ML-r2SCAN gives the Nb3Au–diamond(111) interface an interface energy of 3.08 J/m². ML-r2SCAN gives the Rh2Si–GaN(000-1) interface an interface energy of 1.81 J/m². ML-r2SCAN gives the TaGe2–CdTe(110) interface an interface energy of 1.28 J/m². ML-r2SCAN predicts that the Hf2Au–GaN(10-10) interface has an interface energy of -0.62 J/m². ML-r2SCAN predicts that the LaSe–SiGe(001) interface has an interface energy of 0.65 J/m². ML-r2SCAN predicts that the TaAl3–GaAs(110) interface has an interface energy of 1.23 J/m². ML-r2SCAN predicts that the CoGa3–diamond(111) interface has an interface energy of 3.30 J/m². ML-r2SCAN gives W2B on Ge(001) an interface energy of 1.97 J/m². ML-r2SCAN gives Zr2Si on AlSb(110) an interface energy of 0.86 J/m². ML-r2SCAN gives the CoSn2–InGaAs2(110) interface an interface energy of 0.64 J/m². ML-r2SCAN predicts that the LaPt5–AlSb(001) interface has an interface energy of -0.37 J/m². ML-r2SCAN predicts that NbCr2 on CdSe(0001) has an interface energy of 0.49 J/m². ML-r2SCAN predicts that the Zr2Ni–O-terminated diamond(111) interface has an interface energy of -6.40 J/m². ML-r2SCAN predicts that the RhSi–GaP(001) interface has an interface energy of 1.35 J/m². ML-r2SCAN predicts that CaAl2 on diamond(001) has an interface energy of 3.76 J/m². ML-r2SCAN predicts that the NbRh3–CdTe(001) interface has an interface energy of 1.02 J/m². ML-r2SCAN predicts that the Ni3Si–c-BN(110) interface has an interface energy of 3.86 J/m². ML-r2SCAN gives the ScB2–BAs(001) interface an interface energy of 1.47 J/m². ML-r2SCAN predicts that the Ni3Sb–AlGaN2(000-1) interface has an interface energy of 1.89 J/m². ML-r2SCAN predicts that the Nb2AlC–GaP(110) interface has an interface energy of 0.32 J/m². ML-r2SCAN predicts that the PdSn–AlSb(110) interface has an interface energy of 0.47 J/m². ML-r2SCAN predicts that the NbZn3–CdSe(10-10) interface has an interface energy of 0.81 J/m². ML-r2SCAN gives TiCu2Al on AlN(000-1) an interface energy of 2.14 J/m². ML-r2SCAN gives the MgIn–N-terminated diamond(001) interface an interface energy of 2.25 J/m².